Estimated by a model fitted to DFT

According to ML-estimated r2SCAN+rVV10, P63/mmc Ta4AlC3(0001) on C2/c LaNbO4(110) (remark: this method failed a lab check: work of separation) has an interface separation energy of 1.1 J/m2.

At the ML-estimated r2SCAN+rVV10 level, Pnma NiSi(001) on P2/c ZnWO4(010) (remark: this method failed a lab check: work of separation) shows an interface separation energy of 1.2 J/m2.

According to ML-estimated r2SCAN+rVV10, Pm-3m CuAu3(110) on P63/mmc Dy(0001) has an interface separation energy of 3.6 J/m2.

At the ML-estimated r2SCAN+rVV10 level, orthorhombic SrZnO2(100) deposited on rhombohedral SrCN2(01-12) shows an interface separation energy of 0.5 J/m2.

At the ML-estimated r2SCAN+rVV10 level, a La(111) coating on Mo2N(001) (anti-anatase structure) (remark: this method has passed no lab check, and failed one on pairs that react) shows a work of interfacial separation per unit area of 2.7 J/m2.

At the ML-estimated r2SCAN+rVV10 level, a Tl(0001) coating on La-terminated La2SiO5(010) (X1 oxyorthosilicate structure) (remark: this method failed a lab check: a work of adhesion's change between two substrates) shows a work of interfacial separation per unit area of 0.6 J/m2.

According to ML-estimated r2SCAN+rVV10, MAX-phase Ti2GaN(0001) deposited on tetragonal Cs2HgO2(001) (remark: this method failed a lab check: work of separation) has an interface separation energy of 0.5 J/m2.

At the ML-estimated r2SCAN+rVV10 level, P63mc ZnS(0001)A on R-3m Bi2Te2S(0001) shows an interface separation energy of 0.2 J/m2.

At the ML-estimated r2SCAN+rVV10 level, cubic LaPt2(110) deposited on α-SnWO4(010) (remark: this method failed a lab check: work of separation) shows an interface separation energy of 2.1 J/m2.

At the ML-estimated r2SCAN+rVV10 level, tetragonal ZnGeP2(100) deposited on cubic AlP(100) shows an interface separation energy of 2.4 J/m2.

At the ML-estimated r2SCAN+rVV10 level, orthorhombic Pt3Ge2(100) deposited on rhombohedral RbSmO2(10-14) (remark: this method failed a lab check: work of separation) shows an interface separation energy of 1.4 J/m2.

According to ML-estimated r2SCAN+rVV10, rhombohedral NiS(11-20) deposited on tetragonal BaTe2(112) (remark: this method failed a lab check: work of separation) has an interface separation energy of 0.7 J/m2.

According to ML-estimated r2SCAN+rVV10, tetragonal PdS(101) deposited on tetragonal SnO2(110) has an interface separation energy of 1.1 J/m2.

At the ML-estimated r2SCAN+rVV10 level, Fd-3m ScNi2(111) on P63/mmc Tm(0001) shows an interface separation energy of 3.7 J/m2.

According to ML-estimated r2SCAN+rVV10, rhombohedral Ga2O3(01-12) deposited on HfO2(010) [Pbca] has an interface separation energy of 3 J/m2.

According to ML-estimated r2SCAN+rVV10, cubic GeTe(110) deposited on cubic Rb2Se(110) has an interface separation energy of 0.6 J/m2.

According to ML-estimated r2SCAN+rVV10, Fd-3m YPt2(100) on Fd-3m LaNi2(100) has an interface separation energy of 3.7 J/m2.

At the ML-estimated r2SCAN+rVV10 level, orthorhombic Nb3B4(001) deposited on cubic V3Sn(100) shows an interface separation energy of 4.5 J/m2.

At the ML-estimated r2SCAN+rVV10 level, α-Ti3SiC2(10-12) deposited on orthorhombic Zn2SnO4(001) [spinel (100)] (remark: this method failed a lab check: work of separation) shows an interface separation energy of 2.1 J/m2.

According to ML-estimated r2SCAN+rVV10, orthorhombic Sr2Ta2O7(010) deposited on orthorhombic LaFeO3(100) has an interface separation energy of 1.2 J/m2.

At the ML-estimated r2SCAN+rVV10 level, C15 YPt2(110) deposited on cubic Rb2S(110) (remark: this method failed a lab check: work of separation) shows an interface separation energy of 1.1 J/m2.

According to ML-estimated r2SCAN+rVV10, cubic ErSb(100) deposited on hexagonal WN(10-10) has an interface separation energy of 1.2 J/m2.

According to ML-estimated r2SCAN+rVV10, cubic TlBr(110) deposited on SiO2(110) [I-42d] has an interface separation energy of 1 J/m2.

According to ML-estimated r2SCAN+rVV10, C40 TaGe2(10-11) deposited on TiSi2(001) [Fddd] has an interface separation energy of 2.7 J/m2.